Output of a DFT surrogate (not simulated directly)

Crystal & Space group & Theory & E(VB) − E(VB−1) in the spin channel of the valence-band maximum [eV] \\
\hline
Ba$_{2}$TcMoF$_{12}$ & P2$_{1}$ & ML-r²SCAN+U & 0.00 \\